Estimates for ideal, clean interfaces

crystal; theory; remark; work of separation [J/m²]
Mo3B2(100) on CoAl(110); ML-r2SCAN+rVV10; -; 4.35
Cu(111) on Mg3NF3(100); ML-r2SCAN+rVV10; this method failed a lab check: work of separation; 1.18
PbSe(100) on ZrS2(0001); ML-r2SCAN+rVV10; -; 0.37
Pnma TiB(101) on P63/mmc Ti2AlC(0001); ML-r2SCAN+rVV10; -; 4.44
BaSnO3(100) on AuBr(001); ML-r2SCAN+rVV10; -; 0.38
Ni3Sn4(001) on Ca4Al6O13(100); ML-r2SCAN+rVV10; this method failed a lab check: work of separation; 0.58
Sr2PdO3(001) on Zn3Mo2O9(001); ML-r2SCAN+rVV10; -; 1.37
LaB6(111) on CaNb2O4(010); ML-r2SCAN+rVV10; this method failed a lab check: work of separation; 1.03
BaAg5(10-10) on Bi2Te3(0001); ML-r2SCAN+rVV10; this method failed a lab check: work of separation; 0.92
MgAu(100) on HgCdTe2(001) [zincblende (100)]; ML-r2SCAN+rVV10; this method failed a lab check: work of separation; 1.22
P63/mmc Os(0001) on Cmc21 Ag2GeS3(100); ML-r2SCAN+rVV10; this method failed a lab check: work of separation; 2.14
MgAg(100) on Cu2CdGeSe4(001); ML-r2SCAN+rVV10; this method failed a lab check: work of separation; 1.37
Pm-3m ScRh3(100) on C2/c Y2MoO6(100); ML-r2SCAN+rVV10; this method failed a lab check: work of separation; 2.18
Fm-3m ZrC(100) on Pm-3m SrTiO3(110); ML-r2SCAN+rVV10; this method failed a lab check: work of separation; 1.42
Al(111) on LaGaO3(110); ML-r2SCAN+rVV10; this method failed a lab check: work of separation; 1.49
Fm-3m YSe(100) on Cmc21 Sr2Nb2O7(010); ML-r2SCAN+rVV10; this method failed a lab check: work of separation; 1.29